These calculated values have been blurred a little, so none is exact

Q: What does approximate HSE give for the tungsten–zirconium complex (W_Hf–Zr_Hf) in monoclinic hafnium oxide in P2₁/c?
A: The binding energy of the complex (W_Hf⁺ + Zr_Hf⁰ -> (W_Hf-Zr_Hf)⁺, positive means attraction) is -0.2 eV.

Q: What does approximate HSE give for the magnesium–zirconium complex (Mg_Al–Zr_Al) in α-alumina?
A: The binding energy of the complex (Mg_Al⁰ + Zr_Al⁺ -> (Mg_Al-Zr_Al)⁺, positive means attraction) is 0.29 eV.